ML-r²SCAN gives the ErAs/O-terminated diamond (110) metal-semiconductor junction an interface energy E_int of -1.8 J m⁻².
ML-r2SCAN+rVV10 gives BiAs₃P₄S₁₆ (#2) an effective mass of electrons of 1.6 m₀.
an ML model of a dielectric-dependent hybrid with spin–orbit coupling predicts that Ca0.5Pb0.5HfO3/Sr0.5Pb0.5SnO3 on KTa0.5Sb0.5O3(001) (remark: this method failed a lab check) has a conduction band discontinuity ΔE_c (positive if higher in Sr₀.₅Pb₀.₅SnO₃) of -1.6 eV.
ML-r²SCAN gives Hf₂RhAl₂ (#225) a formation energy per atom of -0.7 eV per atom.